Estimated by a model fitted to DFT

With ML-estimated r2SCAN, we obtain for Pd_C + V_C complex in rock-salt TaC an activation energy for migration of 3.89 eV.
Calculations on vanadium interstitial migration in bulk 2H-WS2 (space group P63/mmc, no. 194) (q = +1) with estimated HSE06 yield a migration barrier of 1.03 eV.
With surrogate r2SCAN, we obtain for Mo hopping via vacancies in Au (space group Fm-3m) (fcc, on Au's site, paired with a vacancy of Au) a migration barrier of 1.04 eV.
Calculations on interstitial phosphorus diffusion in BeO (space group P63mc) (wurtzite, charge +5) with surrogate r2SCAN yield a hopping barrier for long-range diffusion of 3.59 eV.